Values estimated by a neural network for possibly hypothetical materials (not simulated directly):

formula	space group	system	functional	work function [eV]
KRh$_{2}$Sb$_{2}$	No. 139	(411) face	ML-r²SCAN	3.55
Pd$_{12}$Cu$_{3}$In	No. 123	(221) face	ML-r²SCAN	4.92